Estimates from a network trained on simulations for real and hypothetical materials (not first-principles results).

- Re2OsIr in Pmm2: ML-r2SCAN interband contribution to ε$_{2}$ at 0.75 eV 26.3
- SrTiO3 in P-3m1: ML-r2SCAN shifted to the HSE06 gap c-axis refractive index at 589 nm 2.30